Values estimated by a neural network for possibly hypothetical materials (not calculations)

At the ML-r²SCAN level, LiVO₃ [C2/c] shows a phonon free energy Fph(298 K) of 50 meV per atom.